Throughout this document, values are a machine-learned model's estimates of what the named functional would produce, not calculations or measurements. Some random noise has been added.

Note that the surrogate r²SCAN work of separation (relaxed separated slabs minus the joined interface, per unit area, with the impurity on its preferred side) for the Tl(0001)/CrB-structured NbB(111) junction incorporating a sheet density of 6.1e14 H atoms per cm² (remark: not checked against measurements) is 1.03 J/m².
The surrogate r2SCAN+rVV10 functional places the relaxed adhesion energy (work per area to split the interface, minimized over which surface keeps the impurity) for Fe(110) on α-MoB-structured MoB(112) with 6.1 N atoms per square nanometre trapped beneath the film (remark: this method has passed no lab check, and failed one on pairs that react) at about 2.88 J/m².
The surrogate r²SCAN interfacial work of separation (both surfaces relaxed, impurity retained by the one that binds it more strongly) for an interface holding an amount of B equivalent to 3/4 ML between Cu(111) and Al2O3(0001) (corundum type) (remark: not checked against measurements) is 0.7 J/m².
For the Pt(001)/berlinite-structured GaPO4(01-12) interface with 6.7 atoms/nm² of Mn (remark: this method failed a lab check: a work of adhesion's change between two substrates), the relaxed work of adhesion expected from surrogate r2SCAN+rVV10 is about 1.13 J/m².
Surrogate r²SCAN | the Sr(111)/Ta-terminated ε-Fe2N-structured Ta2N(10-11) interface after the addition of Ti at 9.4 atoms per nm² (remark: not checked against measurements) | film-substrate work of separation (including relaxation, with the impurity remaining on the surface where it is more stable) | 1.11 J/m²
The short answer is that the surrogate r2SCAN+rVV10 relaxed separation work for Mo(110) in contact with HfO2(111) (baddeleyite type) across an interface containing 4.1e14 atoms/cm² of N (remark: this method failed a lab check: a work of adhesion's change between two substrates) is about 1.86 J/m².
Surrogate r2SCAN+rVV10 | an overlayer of Cu(001) on α-MoB-structured MoB(112) with S at 0.38 monolayer coverage at the buried interface (remark: this method has passed no lab check, and failed one on pairs that react) | relaxed interfacial work of separation | 1.3 J/m²
For reference, the surrogate r²SCAN separation energy per unit area (after relaxation, impurity kept on the side that minimizes the energy) for Nb-terminated aluminium diboride-structured NbB2(0001) covered first with 6.5 Cl atoms per square nanometre and then with Sb(0001) (remark: not checked against measurements) is about 0.0 J/m².
[surrogate r²SCAN] The film-substrate work of separation (including relaxation, with the impurity remaining on the surface where it is more stable) for the Ir(001)/rock salt-structured NaF(001) boundary decorated with F at 9.6 atoms per nm² (remark: not checked against measurements) is about 0.1 J/m².
For the interfacial work of separation of a layer of Cu3Au(111) on a substrate of ZrO2(101) (tetragonal zirconia type) with H at a dose of 1.4e15 cm^-2 sandwiched between them (remark: this method failed a lab check: a work of adhesion's change between two substrates), surrogate r2SCAN+rVV10 yields 0.83 J/m².
The surrogate r²SCAN number for the relaxed interfacial work of separation of the La(111)/Al-terminated 312 MAX-structured Ti3AlC2(0001) interface with B at 4.7 atoms per nm² (remark: not checked against measurements) is 2.0 J/m².
Q: What is the surrogate r2SCAN+rVV10 relaxed interfacial work of separation for the Y(0001)-on-rock salt-structured HfC(001) interface carrying 9.3 atoms/nm² of Zr (remark: this method has passed no lab check, and failed one on pairs that react)? A: 2.46 J/m².
The relaxed separation energy per unit area obtained with surrogate r2SCAN+rVV10 for delafossite-structured PtCoO2(11-20) coated with Tl(0001), with 1.2e15 atoms/cm² of O at the boundary (remark: this method has passed no lab check, and failed one on pairs that react) is 1.2 J/m².
The short answer is that the surrogate r2SCAN+rVV10 relaxed work of adhesion for an overlayer of Rh(001) on HfO2(-111) (baddeleyite type) with Ti at a coverage of 2/3 ML at the buried interface (remark: this method failed a lab check: a work of adhesion's change between two substrates) is 2.34 J/m².
Estimated work of adhesion (energy per area to part the interface into relaxed surfaces, leaving the impurity where the energy is lower) for the In(101)-on-anti-anatase-structured Mo2N(100) interface carrying Cl at an areal density of 8.9 nm^-2 (remark: not checked against measurements) (surrogate r²SCAN): about 0.45 J/m².
Property: work of separation (relaxed separated slabs minus the joined interface, per unit area, with the impurity on its preferred side); system: the interface between TiN(001) and α-MoB-structured MoB(112) containing an amount of N equivalent to 1/3 ML (remark: this method has passed no lab check, and failed one on pairs that react); surrogate r2SCAN+rVV10 value: 2.75 J/m².
